Estimated by a model fitted to DFT

When Zn-site Nb with an adjacent Zn vacancy in the -1 charge state in ZnO in P63mc (wurtzite) is calculated with ML-predicted r2SCAN, the energy barrier for diffusion (excluding formation) is 1.55 eV.

We ran ML-HSE06 on Be on Zr's site next to interstitial Mn in monoclinic ZrO2 in P21/c (remark: shallow levels aren't counted) and found that its +3/+2 ionization level above the VBM is 0.67 eV.

When B on Y's site next to W on Y's site in cubic Y2O3 is calculated with surrogate HSE06, the binding energy at E_F = mid-gap is 0.92 eV.

We ran ML-HSE06 on Se on O's site next to a vacancy of Hf in monoclinic HfO2 in P21/c and found that its binding energy of the +4 complex is 7.69 eV.

When interstitial In carrying total charge +3 in SiC in F-43m (3C) is calculated with estimated HSE06, the activation energy for migration is 3.35 eV.

When the Hf monovacancy and a single Te atom replacing O on neighbouring sites in hafnon, HfSiO4 is calculated with surrogate HSE06 (remark: shallow levels aren't counted), the +3/+2 level relative to the VBM is 0.54 eV.

We ran estimated HSE06 on the As_Ge-Sn_Ge pair in quartz-type GeO2 (remark: shallow levels aren't counted) and found that its energy of the +1/-1 transition above the valence band top is 4.29 eV.

When migration of interstitial Sn in CdTe in F-43m (zinc-blende, charge +4) is calculated with ML-r2SCAN, the migration barrier is 1.27 eV.

When O on Zr's site next to a vacancy of Zr in Hf0.5Zr0.5O2 in hafnia's polar orthorhombic form, with Hf and Zr in alternate (001) planes is calculated with ML-estimated HSE06 (remark: shallow levels aren't counted), the E(-6/-8) − E_VBM is 4.65 eV.

We ran ML-HSE06 on the first-neighbour pair formed by Ta substituting for Zr and Zn on the Zr sublattice in zircon, ZrSiO4 and found that its reaction energy gain for Ta_Zr(+1) + Zn_Zr(0) → Ta_Zr–Zn_Zr(+1) is 0.18 eV.

When a vacancy adjacent to a vanadium substitutional in diamond cubic Si is calculated with surrogate HSE06, the binding energy of the complex (positive if bound) for vanadium_Si^0 + V_Si^0 → (vanadium_Si–V_Si)^0 is 1.9 eV.

We ran ML-predicted HSE06 on a complex of substitutional Sc on the Zn sublattice and a Te atom occupying a S site in zinc-blende ZnS in F-43m (remark: shallow levels aren't counted) and found that its 0/-1 thermodynamic level (from VBM) is 3.08 eV.

We ran ML-estimated HSE06 on the nearest-neighbour pair of N occupying one O site and a single O interstitial in β-Ga2O3 (remark: shallow levels aren't counted) and found that its +3/+2 thermodynamic level (from VBM) is 1.23 eV.

When S on O's site next to Y on Si's site in α-quartz SiO2 in P3221 is calculated with surrogate HSE06, the neutral-state association energy is 2.06 eV.

When Be on Al's site next to Cl on O's site in alpha-Al2O3 in R-3c is calculated with ML-HSE06, the pair binding energy at total charge +3 is 0.83 eV.

When Fe at an interstitial site and one Cu atom in an interstitial position on neighbouring sites in rock-salt MgO is calculated with ML-HSE06, the stabilization energy of the pair in Cu_i(+1) + Fe_i(+2) → Cu_i–Fe_i(+3) is -0.37 eV.

When Co in interstitial configuration carrying total charge +3 in C in Fd-3m (diamond-cubic) is calculated with ML-estimated HSE06, the migration barrier is 2.01 eV.

When the F-on-P substitution next to the Zn-on-Ga substitution in cubic GaP is calculated with ML-predicted HSE06 (remark: shallow levels aren't counted), the thermodynamic charge transition level (+1/0) from the valence band is 1.43 eV.

We ran ML-HSE06 on a complex of Cd at a site normally held by Ga and a single W atom replacing In at nearest-neighbour separation in InGaZnO4 in P2/m (an ordered alloy) and found that its pair binding energy (Cd_Ga(-1) + W_In(+1) → Cd_Ga–W_In(0)) is 0.38 eV.

When the first-neighbour pair formed by Te on the N sublattice and Mg at a site normally held by Ga in alpha-GaN is calculated with estimated HSE06, the binding energy (positive if they attract) (between neutral defects) is 3.82 eV.

We ran surrogate HSE06 on a complex of an As_In substitution and strontium in place of one indium atom in zinc-blende InP and found that its neutral binding energy is 1.53 eV.

When the Ge_Al-Sr_La pair in rhombohedral LaAlO3 is calculated with surrogate HSE06 (remark: shallow levels aren't counted), the +1/0 thermodynamic level below the CBM is 5.26 eV.

We ran estimated HSE06 on As on Si's site next to Au on Si's site in zinc-blende SiGe (an ordered alloy) and found that its fixed-charge binding energy for As_Si(+1) + Au_Si(-2) → As_Si–Au_Si(-1) is 0.62 eV.

We ran surrogate HSE06 on substitutional Si on the La sublattice beside B on the La site in hexagonal La2O3 (remark: shallow levels aren't counted) and found that its +2/+1 level below the conduction band minimum is 4.51 eV.

When a complex of Sb on the Ga site and W at a Ga site in zinc-blende GaAs is calculated with ML-estimated HSE06, the pair binding energy (Sb_Ga(+2) + W_Ga(-1) → Sb_Ga–W_Ga(+1)) is 0.65 eV.

We ran surrogate HSE06 on a single Si atom replacing N with the Ge-on-Al substitution as its nearest neighbour in wurtzite AlN in P63mc and found that its fixed-charge binding energy for Ge_Al(+1) + Si_N(0) → Ge_Al–Si_N(+1) is 0.85 eV.

We ran surrogate HSE06 on the Ca_In-Re_In complex in bixbyite In2O3 in Ia-3 and found that its energy lowering upon pairing, Ca_In(-1) + Re_In(+3) → Ca_In–Re_In(+2) is 1.33 eV.

When mobile interstitial S with charge -2 in GaSb (zinc-blende) is calculated with estimated r2SCAN, the energy barrier for diffusion (excluding formation) is 1.16 eV.

We ran ML-estimated HSE06 on an As atom occupying a Ti site next to a Li interstitial in rutile TiO2 in P42/mnm and found that its binding energy with the Fermi level at the host's own trapped hole's level is 0.11 eV.

We ran ML-r2SCAN on Cr(i) in charge state +1 in Cu2O (cuprite) and found that its energy barrier for diffusion (excluding formation) is 0.34 eV.

We ran ML-estimated r2SCAN on vacancy-assisted K on Cu sites (with V_Cu) in fcc Cu and found that its kinetic barrier to long-range diffusion is 1.36 eV.

When the first-neighbour pair formed by one Nb atom in place of a host Sn atom and the N_i defect in cassiterite (SnO2) is calculated with estimated HSE06 (remark: shallow levels aren't counted), the +2/+1 charge-state transition energy above the VBM is 1.48 eV.